Neural-network predictions for materials that may not exist:

Calculations on a SnSe (010) (Cmcm)/ScAlN2 (010) (Pmc2_1) [wurtzite (10-10)] junction with ML-r2SCAN+rVV10 with HSE06 band edges yield a barrier height for holes going from SnSe to ScAlN2 of 1.7 eV.

Calculations on Cl at the F position (Cl_F) in Ag2HfF6 [P-62m] with ML-r2SCAN with HSE06 band edges (remark: further charges may be stable) yield a charge-state transition level (+1/0) referenced to the VBM of 1.0 eV.

Calculations on a TiAl3 (001) (I4/mmm) contact on LiBr (100) (Fm-3m) with ML-r2SCAN+rVV10 with HSE06 band edges (remark: this method failed a lab check) yield a Schottky barrier height for electrons of 2.2 eV.

With ML-r2SCAN, we obtain for amorphous SiO2/HfO2 with an oxide layer of 50% Ag and 50% Ta (remark: a learned potential made the glass; this method failed a lab check; the HfO2 is largely crystalline) a Vth change of -0.67 V.

With ML-LDA, we obtain for CoZr4S8 [C2/m] a formation energy of -1.6 eV/atom.

Calculations on a Se monovacancy (V_Se) in ordered Mg0.6Cd0.4Se [F-43m] with ML-r2SCAN with HSE06 band edges (remark: further charges may be stable) yield a charge-state transition level (+1/0) referenced to the VBM of 1.4 eV.

Calculations on amorphous B63Mg27Sc7Fe3 oxynitride with 15% N with ML-r2SCAN with HSE06's shift (remark: a learned potential made the glass; this method failed a lab check) yield a predicted Tauc gap energy ET of 5.3 eV.

With ML-HSE06, we obtain for BiAsO3 [Pnma] a predicted band gap of 3.5 eV.

Calculations on glassy Al0.41La0.35Hf0.13Si0.11OxNy (N/(N+O) = 0.07) with ML-r2SCAN+rVV10 (remark: a learned potential made the glass) yield a formation energy relative to the pure elements of -3.3 eV/atom.

Calculations on InTe (100) (Fm-3m) grown on Ti3AlC2 (0001) (P6_3/mmc) with ML-r2SCAN+rVV10 (remark: this method failed a lab check) yield a W_sep of 2.9 J/m2.

Calculations on an isolated Cu solute atom in Zr (zirconium) [P6_3/mmc] with ML-r2SCAN yield a solution enthalpy referenced to the pure solute element of 0.6 eV.

Calculations on Na2TeH6SeO10 [P-3m1] with ML-r2SCAN yield a static dielectric constant of 5.9.

With ML-r2SCAN, we obtain for SnNb2O7 [C2/c] a static dielectric constant of 28.

With ML-r2SCAN, we obtain for TaGe2/GaSb (001) an energy per unit interface area of 1.2 J/m2.

With ML-r2SCAN+rVV10 with HSE06 band edges, we obtain for a Bi2MgO6 (101) (P4_2/mnm)/Al4CO4 (010) (Cmc2_1) junction a barrier height for holes going from Bi2MgO6 to Al4CO4 of -0.1 eV.

With ML-r2SCAN, we obtain for Mo2B/AlN (0001) an energy per unit interface area of 3.0 J/m2.